These calculated values have been blurred a little, so none is exact

We ran approximate HSE06 on one C atom in place of a host Al atom with C substituting for Al as its nearest neighbour in α-Al2O3 (remark: C_Al–C_Al(-4) may not be converged; the host may rearrange around C_Al(-3)) and found that its charge-conserving binding energy for C_Al(-3) + C_Al(-1) → C_Al–C_Al(-4) is 4.44 eV. When the first-neighbour pair formed by a vacant O site and one N atom in place of a host O atom in monoclinic HfO2 is calculated with approximate HSE06, the binding energy (positive if they attract) (N_O(-1) + v_O(+2) → N_O–v_O(+1)) is 0.41 eV.